Machine-learning estimates, not calculations

surrogate r2SCAN+rVV10 gives Fm-3m GeTe(111) on R-3c IrF3(0001) a work of separation (WoS) of 1.24 J/m2.
surrogate r2SCAN+rVV10 predicts that Mo(110) [Im$\bar{3}$m] on AgScO$_2$(0001) [R$\bar{3}$m] (remark: this method failed a lab check: work of separation) has a work of separation (WoS) of 2.2 J/m2.
surrogate r2SCAN+rVV10 gives P63/mmc Zn(0001) on P4/mmm NbIr(110) a work of separation (WoS) of 3.28 J/m2.
surrogate r2SCAN+rVV10 gives Pmn21 Cu2ZnSiS4(010) on I4/mmm Cs2HgO2(001) a work of separation (WoS) of 0.24 J/m2.
surrogate r2SCAN+rVV10 predicts that Pnma Cr3C2(001) on P-421m BaTe3(001) (remark: this method failed a lab check: work of separation) has a work of separation (WoS) of 2.06 J/m2.
surrogate r2SCAN+rVV10 gives the Ru(0001)–Mo$_2$B(101) interface (remark: this method has passed no lab check, and failed one on pairs that react) an interfacial cleavage energy of 5.1 J/m2.
surrogate r2SCAN+rVV10 predicts that V$_3$B$_4$(110) [Immm] on FePd(001) [P4/mmm] has a work of separation (WoS) of 5.32 J/m2.
surrogate r2SCAN+rVV10 gives PbTiO$_3$(210) [P4mm] on Mg$_3$NF$_3$(100) [Pm$\bar{3}$m] a work of separation (WoS) of 1.61 J/m2.
surrogate r2SCAN+rVV10 predicts that Pnnm NiSb2(010) on I4/mcm Ir3Si(001) has a work of separation (WoS) of 2.73 J/m2.
surrogate r2SCAN+rVV10 gives C2/c Ta6S(100) on F-43m BN(110) (remark: this method failed a lab check: work of separation) a work of separation (WoS) of 2.19 J/m2.
surrogate r2SCAN+rVV10 predicts that YRh$_2$(110) [Fd$\bar{3}$m] on Pb(111) [Fm$\bar{3}$m] has a work of separation (WoS) of 2.44 J/m2.
surrogate r2SCAN+rVV10 gives W(100) [Pm$\bar{3}$n] on TaMoN(001) [P4/nmm] a work of separation (WoS) of 3.17 J/m2.
surrogate r2SCAN+rVV10 gives RuSi(100) [P2$_1$3] on ScPtSb(100) [F$\bar{4}$3m] a work of separation (WoS) of 2.92 J/m2.
surrogate r2SCAN+rVV10 gives MoSi$_2$(101) [I4/mmm] on Mo$_2$C(101) [Pbcn] a work of separation (WoS) of 4.03 J/m2.
surrogate r2SCAN+rVV10 gives Hf$_3$AlN(010) [Cmcm] on Au(110) [Fm$\bar{3}$m] a work of separation (WoS) of 4.25 J/m2.
surrogate r2SCAN+rVV10 gives ScGe(001) [Cmcm] on ZrTe$_2$(0001) [P$\bar{3}$m1] a work of separation (WoS) of 0.8 J/m2.